Estimates, from a fitted model

LaCl2.37Br0.63 (RT): ML-estimated second-order elastic constant C12 = 28.6 GPa

CuI2 (RT): ML-estimated second-order elastic constant C12 = 16.2 GPa

KNaO4Te (RT): ML-estimated second-order elastic constant C12 = 41.0 GPa